Compound  Space group  Theory  Cohesive energy [eV/atom]
Gd2CrN2  P-6  ML-r²SCAN  5.46
IrB  Pnma  ML-r²SCAN  6.93